Surrogate-model predictions

[ML-HSE06] rhombohedral perovskite lanthanum aluminum oxide, complex of an As-for-O substitution and a Fe-for-Al substitution: pair binding energy (positive = bound) for EF = Ev + Eg/2 = 0.62 eV
[estimated HSE06] molybdenite (molybdenum(IV) sulfide) [P63/mmc, #194], complex of a Be-for-Mo substitution and a Sr-for-Mo substitution: pair binding energy (positive = bound) for neutral pair from neutral constituents = 2.02 eV
[ML-estimated HSE06] diamond cubic elemental silicon, complex of Li in an interstitial position and a Si interstitial: pair binding energy (positive = bound) for Li_i[+] + Si_i[0] → (Li_i-Si_i)[+] = 0.66 eV
[surrogate HSE06] monoclinic HfO2 [P21/c], Mn on Hf's site next to interstitial Hf: pair binding energy (positive = bound) for Mn_Hf[2−] + Hf_i[+] → (Mn_Hf-Hf_i)[−] = 2.51 eV
[estimated HSE06] alpha-aluminium oxide, complex of a N-for-O substitution and a Sb-for-Al substitution: pair binding energy (positive = bound) for N_O[−] + Sb_Al[2−] → (N_O-Sb_Al)[3−] = -0.6 eV
[ML-estimated HSE06] 4H-carborundum [P63mc, #186], complex of a Cl-for-C substitution and a S-for-C substitution: pair binding energy (positive = bound) for Cl_C[0] + S_C[0] → (Cl_C-S_C)[0] = 0.72 eV
[estimated HSE06] rutile germanium oxide [P42/mnm, #136], complex of C in an interstitial position and K in an interstitial position: pair binding energy (positive = bound) for C_i[0] + K_i[+] + e⁻ → (C_i-K_i)[0] = 0.78 eV
[ML-predicted HSE06] HfZrO4 [Pc], Ca on Hf's site next to Si on Zr's site, an ordered alloy: pair binding energy (positive = bound) for Ca_Hf[0] + Si_Zr[0] → (Ca_Hf-Si_Zr)[0] = 1.24 eV